Neural-network predictions for known or invented materials

1. YNiF₅ (C2/c, monoclinic): ML-r2SCAN+U and HSE06 wavenumber of the highest-lying longitudinal polar phonon 635 cm⁻¹